Estimates for ideal, clean interfaces

[estimated r²SCAN+rVV10] MgAg(110) grown on Ni2Si(100): work of separation = 2.6 J m⁻²
[estimated r²SCAN+rVV10] cubic NbN(100) grown on Nb3Au(110): work of separation = 3.3 J m⁻²